Surrogate-model predictions

Cu (001) on an α-silicon nitride-structured Si₃N₄ (101̄0) substrate by surrogate r²SCAN+rVV10 (remark: this method failed its lab check) → work of separation 2.25 J/m²
Fm3̄m Ni (100) on a Pnma PbCl₂ (001) substrate by surrogate r²SCAN+rVV10 (remark: this method failed a lab check: work of separation) → work of separation 1.13 J/m²
P213 CoSi(110) on Immm Ti3B4(001) by surrogate r²SCAN+rVV10 → work of separation 3.6 J/m²
Pnma IrSi (010) on a Fd3̄m ZrMo₂ (111) substrate by surrogate r²SCAN+rVV10 → work of separation 4.88 J/m²
P6₄22 TaSi₂ (0001) on a Fm3̄m Pb (100) substrate by surrogate r²SCAN+rVV10 → work of separation 1.61 J/m²
Pm-3m YAg(111) on R-3m Al4C3(0001) by surrogate r²SCAN+rVV10 (remark: this method failed a lab check: work of separation) → work of separation 1.52 J/m²
Zn(0001) on C(110) (diamond structure) by surrogate r²SCAN+rVV10 (remark: this method failed its lab check) → work of separation 2.5 J/m²
P21/m TaS3(10-2) on I4/mmm Ca4Sb2O(001) by surrogate r²SCAN+rVV10 (remark: this method failed a lab check: work of separation) → work of separation 0.39 J/m²
Pm3̄m LaMg (111) on a Pm3̄m SmRh (110) substrate by surrogate r²SCAN+rVV10 → work of separation 2.15 J/m²
P6₃/m Nb₃S₄ (101̄0) on a Fm3̄m Ni (100) substrate by surrogate r²SCAN+rVV10 → work of separation 2.29 J/m²
P3̄1m Ta₂N (0001) on a Fm3̄m DyH₂ (111) substrate by surrogate r²SCAN+rVV10 → work of separation 2.61 J/m²
Immm V₃B₄ (110) on a Fm3̄m Ir₂P (110) substrate by surrogate r²SCAN+rVV10 → work of separation 4.22 J/m²
P6₃/mmc Hf (0001) on a P3̄m1 SrMg₂Sb₂ (0001) substrate by surrogate r²SCAN+rVV10 (remark: this method failed a lab check: work of separation) → work of separation 1.62 J/m²
I4/mmm Pt₂Si (112) on an I4/mmm Sr₃Ti₂O₇ (001) substrate by surrogate r²SCAN+rVV10 (remark: this method failed a lab check: work of separation) → work of separation 1.15 J/m²
W (110) on a NaTaO₃ (001) substrate by surrogate r²SCAN+rVV10 (remark: this method failed a lab check: a work of adhesion's change between two substrates) → work of separation 1.84 J/m²
P6₃/mmc TaS₂ (0001) on a Fm3̄m BaO (100) substrate by surrogate r²SCAN+rVV10 (remark: this method failed a lab check: work of separation) → work of separation 0.68 J/m²
P63/mmc Re(10-10) on R-3m KNdS2(10-14) by surrogate r²SCAN+rVV10 (remark: this method failed a lab check: work of separation) → work of separation 1.66 J/m²
I4/mcm Ta₅Si₃ (101) on an I4/mcm Ta₂B (211) substrate by surrogate r²SCAN+rVV10 → work of separation 4.69 J/m²
I4/mcm V₅Si₃ (100) on an I4/mmm Rb₂CaH₄ (001) substrate by surrogate r²SCAN+rVV10 (remark: this method failed a lab check: work of separation) → work of separation 0.74 J/m²
CuZn(110) on ZnO(10−10) (wurtzite structure) by surrogate r²SCAN+rVV10 (remark: this method failed a lab check: a work of adhesion's change between two substrates) → work of separation 1.4 J/m²
I4/mcm Ta2B(001) on P4mm PbTiO3(100) by surrogate r²SCAN+rVV10 (remark: this method failed a lab check: work of separation) → work of separation 3.3 J/m²
I4/mmm Ca₄P₂O (001) on a R3̄m YOF (0001) substrate by surrogate r²SCAN+rVV10 → work of separation 0.52 J/m²
Cmcm ScGe(001) on Cmcm CsCuO(100) by surrogate r²SCAN+rVV10 (remark: this method failed a lab check: work of separation) → work of separation 1.09 J/m²
Fm3̄m LuS (100) on a P3̄m1 SrMg₂As₂ (0001) substrate by surrogate r²SCAN+rVV10 (remark: this method failed a lab check: work of separation) → work of separation 0.91 J/m²